# Neural-network predictions for possibly hypothetical materials (not calculations)

ML-r2SCAN+rVV10 shifted to the HSE06 gap predicts that CsYZnS3 in Cc has an estimated energy difference ΔE (absorption onset minus band gap) of 0.207 eV.

ML-r2SCAN+U+rVV10 shifted to the HSE06 gap predicts that Nb6MgO5F19 in #1 has an estimated energy difference ΔE (absorption onset minus band gap) of 0.080 eV.